Machine-learning estimates:

Crystal & Symmetry & Method & Surface energy [J/m2] \\
\hline
CaNi₉Si₂ (310) surface & I4₁/amd, No. 141 & ML-r2SCAN & 2.0 \\
AlIn₃N₄ (110) surface & P4̄3m, No. 215 & ML-r²SCAN+rVV10 & 1.9 \\